La4Y2AlFeS12 in I4mm, #107
functional: ML-r2SCAN
electronic dielectric constant: 7.12

LiPdGaF6 in P-31c, #163
functional: ML-r²SCAN+U and HSE06
electronic dielectric constant: 2.44